Values estimated by a neural network for possibly hypothetical materials

Ir2VGe (space group Fm-3m) by ML-r²SCAN+rVV10 => energy by which FM order is favored over the best competing order 10 meV per magnetic atom